Neural-network predictions for real and hypothetical materials:

We ran ML-HSE06+SOC on the interface of AlₓGa₁₋ₓN (x = 0.5625) with In₀.₃₇₅Al₀.₅Ga₀.₁₂₅N on GaN(0001) (remark: this method failed a lab check) and found that its E_v(Al₀.₅₆₂₅Ga₀.₄₃₇₅N) - E_v(In₀.₃₇₅Al₀.₅Ga₀.₁₂₅N) is -0.5 eV.
We ran ML-r2SCAN on Lu₃Zr on top of a-SiO₂ (remark: a learned potential made the glass) and found that its unrelaxed work of adhesion is 3.6 J m⁻².
We ran ML-HSE06+SOC on the interface of AlₓGa₁₋ₓAs (x = 0.4375) with InₓGa₁₋ₓAs (x = 0.0625) on GaAs(001) (remark: this method failed a lab check) and found that its E_c(In₀.₀₆₂₅Ga₀.₉₃₇₅As) - E_c(Al₀.₄₃₇₅Ga₀.₅₆₂₅As) is -0.5 eV.
We ran ML-r2SCAN on Mg3Cu4Al2 (C2/m) and found that its estimated electronic band gap is 0.0 eV.
When the (101) surface of CeHgV2O8 (I-4m2) is calculated with ML-r2SCAN, the ionization energy is 7.4 eV.
We ran an ML model of a dielectric-dependent hybrid+SOC on β-AlGaO3/β-Al1.5In0.5O3 on β-Al0.75Ga1.25O3(−201) (remark: this method failed a lab check) and found that its E_v(β-AlGaO₃) - E_v(β-Al₁.₅In₀.₅O₃) is -0.2 eV.
When HoPt₇ (Fm-3m, #225) is calculated with ML-r2SCAN, the heat of formation is -0.5 eV per atom.
When ScAl2N3 (Pna21) is calculated with ML-r2SCAN+rVV10, the elastic shear modulus is 83 GPa.